ML-r²SCAN with hybrid band edges gives the Si/a-Si₀.₆Zn₀.₄O₁.₆ interface (remark: a learned potential made the glass; this method failed a lab check) a conduction band offset ΔEc (positive if lower in Si) of 1.3 eV.
ML-r²SCAN+rVV10 predicts that Pmn2₁ Ag₃AsS₄(010)/R-3c GaF₃(0001) (remark: this method failed a lab check) has a work of separation (WoS) of 0.6 J/m^2.
ML-r2SCAN gives amorphous HfO₂–Na₂O (89.5 mol% HfO₂, 10.5 mol% Na₂O) (remark: a learned potential made the glass) an εs of 17.
ML-r²SCAN with HSE06 band edges predicts that interstitial hydrogen (Hᵢ) in ZnSnO₃ (space group R-3) (remark: further charges may be stable) has a (+/0) level relative to the valence band maximum of 3.3 eV.
an ML model of a dielectric-dependent hybrid + spin-orbit coupling gives the junction between SrTi₀.₇₅Sn₀.₂₅O₃ and KSb₀.₅Ta₀.₅O₃ on a (001) NdScO₃ substrate (remark: this method failed a lab check) a valence band offset ΔEv (positive if lower in KTa₀.₅Sb₀.₅O₃) of 0.5 eV.
ML-r²SCANh predicts that HoMg₁₆Hf₇O₃₂ (space group C2/m) (remark: 4f levels left out) has a predicted Eg of 0.1 eV.
ML-r²SCAN+rVV10 predicts that Pmmn Cu₃Al(001)/P4₂/mnm NiF₂(101) (remark: this method failed a lab check) has a work of separation (WoS) of 1.1 J/m^2.
ML-r²SCAN+rVV10 gives CuB₂AsS₂ (space group I-4m2) (temperature: 300) a mean κ_lat at room temperature with no phonon–isotope scattering (r2SCAN phonon BTE) of 24 W/(m·K).
an ML model of a dielectric-dependent hybrid + spin-orbit coupling predicts that the junction between SrHf₀.₇₅Zr₀.₂₅O₃ and PbSnO₃ on a (001) BiScO₃ substrate (remark: this method failed a lab check) has a conduction band offset ΔEc (positive if lower in SrZr₀.₂₅Hf₀.₇₅O₃) of -2.2 eV.
ML-r²SCAN with HSE06's shift predicts that amorphous Nb62Pb20Si18 oxide (remark: a learned potential made the glass; this method failed a lab check) has a predicted Tauc-plot optical bandgap of 4.1 eV.
ML-r²SCAN+rVV10 gives a MgHBr(010) slab (space group C2/m) an ionization potential (IP) of 6.8 eV.
ML-r2SCAN gives Cs₂BaW₂O₈ (space group R-3m) a clamped-ion permittivity ε∞ computed with the r2SCAN functional of 2.9.